# A fitted model's guesses for materials that may not exist

At the ML-r2SCAN+rVV10 shifted to the HSE06 gap level, NaScGeS₃ (P2₁/m, #11) shows an estimated excess of the optical onset over the energy gap of 0.152 eV.
According to ML-r2SCAN+rVV10 shifted to the HSE06 gap, Ra₄SiAs₄ (P-43n, #218) has an estimated excess of the optical onset over the energy gap of 0.103 eV.
At the ML-r2SCAN+U shifted to the HSE06 gap level, Mn₃Si₂Ge₂PtO₁₆ (Cmmm, #65) shows an estimated excess of the optical onset over the energy gap of 0.447 eV.
According to ML-r2SCAN shifted to the HSE06 gap, ordered Ba₀.₅Sr₀.₅MgZrTiN₄ (P-1, #2) has an estimated excess of the optical onset over the energy gap of 0.295 eV.
At the ML-r2SCAN shifted to the HSE06 gap level, BaScS₂F (P4/mmm, #123) shows an estimated excess of the optical onset over the energy gap of 0.425 eV.
According to ML-r2SCAN shifted to the HSE06 gap, TlBi(SO₄)₂ (R-3, #148) has an estimated excess of the optical onset over the energy gap of 0.076 eV.
According to ML-r2SCAN shifted to the HSE06 gap, Na2ZnSnO4 (P2/m) has an estimated excess of the optical onset over the energy gap of 0.793 eV.
According to ML-r2SCAN+rVV10 shifted to the HSE06 gap, CaAs₂O₄ (C2/m, #12) has an estimated excess of the optical onset over the energy gap of 0.220 eV.
According to ML-r2SCAN shifted to the HSE06 gap, NaAgZrSe3 (P21/m) has an estimated excess of the optical onset over the energy gap of 0.432 eV.
At the ML-r2SCAN shifted to the HSE06 gap level, Bi₂MgTiO₆ (P2₁/c, #14) shows an estimated excess of the optical onset over the energy gap of 0.206 eV.
According to ML-r2SCAN+rVV10 shifted to the HSE06 gap, YGeSb₃Se₅S₂ (Cm, #8) has an estimated excess of the optical onset over the energy gap of 0.260 eV.
According to ML-r2SCAN shifted to the HSE06 gap, Ga₁₄AlVO₂₄ (P1, #1) has an estimated excess of the optical onset over the energy gap of 1.800 eV.
At the ML-r2SCAN+rVV10 shifted to the HSE06 gap level, Si26H27PbO4 (P1) shows an estimated excess of the optical onset over the energy gap of 0.139 eV.
At the ML-r2SCAN shifted to the HSE06 gap level, Na₂LiYH₆ (R-3m, #166) shows an estimated excess of the optical onset over the energy gap of 0.690 eV.
According to ML-r2SCAN+rVV10 shifted to the HSE06 gap, NaSeO2F (P21/m) has an estimated excess of the optical onset over the energy gap of 0.139 eV.
At the ML-r2SCAN shifted to the HSE06 gap level, Ti₂Zn₈SnMoO₂₄ (P-1, #2) shows an estimated excess of the optical onset over the energy gap of 0.137 eV.
At the ML-r2SCAN+rVV10 shifted to the HSE06 gap level, In₄SnS₄ (P2₁/c, #14) shows an estimated excess of the optical onset over the energy gap of 0.116 eV.
According to ML-r2SCAN+rVV10 shifted to the HSE06 gap, Na₂HfI₆ (R-3, #148) has an estimated excess of the optical onset over the energy gap of 0.124 eV.
According to ML-r2SCAN+rVV10 shifted to the HSE06 gap, BaLaAuTe2S (Cmcm) has an estimated excess of the optical onset over the energy gap of 0.524 eV.
At the ML-r2SCAN+rVV10 shifted to the HSE06 gap level, SnSb (Pbca) shows an estimated excess of the optical onset over the energy gap of 0.305 eV.
At the ML-r2SCAN+U shifted to the HSE06 gap level, AuP₂O₄ (C2/c, #15) shows an estimated excess of the optical onset over the energy gap of 0.199 eV.
At the ML-r2SCAN+rVV10 shifted to the HSE06 gap level, C₆H₁₈Cl₃InO₃S₃ (P-1, #2) shows an estimated excess of the optical onset over the energy gap of 0.083 eV.
According to ML-r2SCAN shifted to the HSE06 gap, Cs₂LiCa₂Y₃F₁₆ (P2₁, #4) has an estimated excess of the optical onset over the energy gap of 0.180 eV.
At the ML-r2SCAN shifted to the HSE06 gap level, SrGa(BO₃)F₂ (P6₃/m, #176) shows an estimated excess of the optical onset over the energy gap of 0.513 eV.
According to ML-r2SCAN+rVV10 shifted to the HSE06 gap, RbNa₂HoCl₆ (C2, #5) (remark: 4f levels left out) has an estimated excess of the optical onset over the energy gap of 0.081 eV.
According to ML-r2SCAN+rVV10 shifted to the HSE06 gap, ordered Cs₀.₅K₀.₅InSe₂ (P2₁2₁2₁, #19) has an estimated excess of the optical onset over the energy gap of 0.078 eV.
According to ML-r2SCAN shifted to the HSE06 gap, Cs₂RaMgAs₂F₁₂ (Cm, #8) has an estimated excess of the optical onset over the energy gap of 0.075 eV.
According to ML-r2SCAN shifted to the HSE06 gap+SOC, Ge(CH)I (P6₃mc, #186) has an estimated excess of the optical onset over the energy gap of 0.347 eV.
At the ML-r2SCAN shifted to the HSE06 gap level, K₄LiReO₆ (Cmm2, #35) shows an estimated excess of the optical onset over the energy gap of 0.140 eV.
At the ML-r2SCAN shifted to the HSE06 gap level, ScGa₂AcO₆ (C2/c, #15) shows an estimated excess of the optical onset over the energy gap of 0.131 eV.
According to ML-r2SCAN+U+rVV10 shifted to the HSE06 gap, MnFe2Cl8 (C2/m) has an estimated excess of the optical onset over the energy gap of 0.071 eV.
At the ML-r2SCAN shifted to the HSE06 gap level, CuMg(TeO₄)₂ (P2₁/c, #14) shows an estimated excess of the optical onset over the energy gap of 0.208 eV.